# Predictions of a model fitted to DFT for known or invented materials

Formula; Space group; System; Functional; Remark; Transition level ε(+/0) measured from the VBM [eV]
Na2SnF8; I4/mmm; F vacancy; ML-DD-RSH-CAM; further charges may be stable; 6.3
zinc carbonate; R-3c, no. 167; europium atom occupying a zinc lattice site (Eu_Zn); ML-r2SCAN with HSE06 band edges; further charges may be stable; 3.1
LiGaGe; F-43m, no. 216; germanium-on-gallium antisite defect (Ge_Ga); ML-r2SCAN with HSE06 band edges; further charges may be stable; 0.4
Zn3Te2Se; Cc, no. 9; aluminum atom occupying a zinc lattice site (Al_Zn); ML-HSE06; further charges may be stable; 2.2
RbYBe2F8; C2/m, no. 12; fluorine interstitial (F_i); ML-HSE06; further charges may be stable; 0.9
YSc3O6; Ia-3, no. 206; aluminum atom occupying an yttrium lattice site (Al_Y); ML-HSE06; further charges may be stable; 0.8
magnesium chromate; Cmcm, no. 63; aluminum atom occupying a magnesium lattice site (Al_Mg); ML-r2SCAN with HSE06 band edges; further charges may be stable; 2.7
Nd2MoO6; I41/acd; interstitial Mo; ML-r2SCAN with HSE06 band edges; "further charges may be stable; 4f levels left out"; 3.0
Cs2PbTe2; P21/c; Tm on Pb's site; ML-r2SCAN+rVV10 with HSE06 band edges; "further charges may be stable; 4f levels left out"; 1.4
Ra2SeS; R-3m, no. 166; nitrogen atom occupying a sulfur lattice site (N_S); ML-HSE06; further charges may be stable; 1.0
Sr3ThSe7; Imm2, no. 44; lanthanum atom occupying a strontium lattice site (La_Sr); ML-HSE06; further charges may be stable; 1.7
Cd2TeSe; P-4m2, no. 115; indium atom occupying a cadmium lattice site (In_Cd); ML-DD-RSH-CAM; further charges may be stable; 1.7
hafnium diselenide; P-3m1, no. 164; bromine atom occupying a selenium lattice site (Br_Se); ML-r2SCAN+rVV10 with HSE06 band edges; further charges may be stable; 1.1
K2Ti2O5; Pbam; Cl on O's site; ML-DD-RSH-CAM; further charges may be stable; 4.3
Ga3BN4; Cm, no. 8; carbon atom occupying a nitrogen lattice site (C_N); ML-r2SCAN with HSE06 band edges; further charges may be stable; 0.4
Ca2PtSnO6; P21/c, no. 14; platinum-on-calcium antisite defect (Pt_Ca); ML-DD-RSH-CAM; further charges may be stable; 2.1
HgCd2Se2S; Cmc21, no. 36; hydrogen interstitial (H_i); ML-r2SCAN+rVV10 with HSE06 band edges; further charges may be stable; 1.2
Ba7Zr(BO3)6; R-3, no. 148; nitrogen atom occupying an oxygen lattice site (N_O); ML-DD-RSH-CAM; further charges may be stable; 2.0
CuVO3; R-3, no. 148; copper interstitial (Cu_i); ML-r2SCAN with HSE06 band edges; further charges may be stable; 1.1
Mn3Sb2Te5; I-43m, no. 217; tellurium vacancy (V_Te); ML-HSE06; further charges may be stable; 0.5
MgGaAsTe; R3m, no. 160; tellurium-on-arsenic antisite defect (Te_As); ML-r2SCAN+rVV10 with HSE06 band edges; further charges may be stable; 1.1
NH4CdBr3; Pnma, no. 62; hydrogen vacancy (V_H); ML-HSE06; further charges may be stable; 1.5
Cu6Zn3Sn3Se4S8; Cm, no. 8; vanadium atom occupying a zinc lattice site; ML-DD-RSH-CAM; further charges may be stable; 0.8
Ti3GeO8; C222, no. 21; chlorine atom occupying an oxygen lattice site (Cl_O); ML-r2SCAN with HSE06 band edges; further charges may be stable; 3.8
In3AlN4; Cm; Ge on In's site; ML-DD-RSH-CAM; further charges may be stable; 1.6
Mg2HgZnS4; I-42m, no. 121; praseodymium atom occupying a mercury lattice site (Pr_Hg); ML-r2SCAN with HSE06 band edges; "further charges may be stable; 4f levels left out"; 2.7
RbHfF5; Cmce, no. 64; strontium atom occupying a rubidium lattice site (Sr_Rb); ML-HSE06; further charges may be stable; 8.0
spinel ZnSc2O4; -; nitrogen atom occupying an oxygen lattice site (N_O); ML-r2SCAN with HSE06 band edges; further charges may be stable; 1.5
Ba2MgBi2; Cmc21; Y on Ba's site; ML-r2SCAN+rVV10 with HSE06 band edges; further charges may be stable; 1.0
Hf3PtS8; R-3m, no. 166; hydrogen interstitial (H_i); ML-r2SCAN+rVV10 with HSE06 band edges; further charges may be stable; 1.3
CsI3; Pnma; Rh on I's site; ML-r2SCAN+rVV10 with HSE06 band edges; further charges may be stable; 0.8
KNdTe2; R-3m, no. 166; barium atom occupying a potassium lattice site (Ba_K); ML-HSE06; "further charges may be stable; 4f levels left out"; 1.8